Estimated by a model fitted to DFT

| Formula | Method | Remark | Work of separation [J/m²] |
|---|---|---|---|
| P63/mmc Ru(0001) on P63/mmc Ti3SiC2(0001) | ML-predicted r2SCAN+rVV10 | - | 5.53 |
| P-3m1 CaZn2As2(0001) on P2/c ScTaO4(010) | ML-predicted r2SCAN+rVV10 | - | 0.66 |
| Im-3m Ta(100) on Fm-3m InTe(100) | ML-predicted r2SCAN+rVV10 | - | 2.27 |
| Fd3̄m HfMo₂ (111)/P6/mmm SrPd₅ (112̄1) stack | ML-predicted r2SCAN+rVV10 | - | 4.59 |
| Au (001) bonded to C-terminated W₂C (110) | ML-predicted r2SCAN+rVV10 | this method has passed no lab check, and failed one on pairs that react | 2.55 |
| I4₁/a SrMoO₄ (001)/Pm3̄m K₃OI (100) stack | ML-predicted r2SCAN+rVV10 | - | 1.04 |
| P-3m1 CaZn2As2(10-11) on P-4m2 AlGaAs2(001) [zincblende (100)] | ML-predicted r2SCAN+rVV10 | - | 0.83 |
| I4₁/amd YSi₂ (103)/Fm3̄m Pd (100) stack | ML-predicted r2SCAN+rVV10 | - | 4.47 |
| P6₃/mmc Ti₂InN (0001)/P6₃/mmc Mo₂GaC (0001) stack | ML-predicted r2SCAN+rVV10 | - | 6.21 |
| C2/m As₂Te₃ (100)/I4/mmm Sr₂TiO₄ (001) stack | ML-predicted r2SCAN+rVV10 | - | 0.23 |
| Ag (111) bonded to Zr-terminated SrZrO₃ (010) | ML-predicted r2SCAN+rVV10 | this method failed a lab check: a work of adhesion's change between two substrates | 0.89 |
| P6/mmm YSi₂ (101̄1)/P2₁/c MoO₂ (100) stack | ML-predicted r2SCAN+rVV10 | - | 1.36 |